Estimates, from a fitted model

Columns: ML-estimated incompressibility [GPa]; ML-estimated enthalpy of formation [eV/atom]; ML-estimated melting point [K]
ErZnSbO: 79 -1.8 1681
TaNbZrFe: 165 -0.12 1784
Mn0.37Co0.63: 147 -0.12 1614
Na0.92Rb0.08FeAs: 48.7 -0.40 1240
KSe: 18.3 -1.1 876
Mn1.0396Hg0.0904Sb: 41.2 -0.21 1131
Ti4Pb2O: 118 -0.9 1568
Ni2S9O4: 20.8 -0.56 646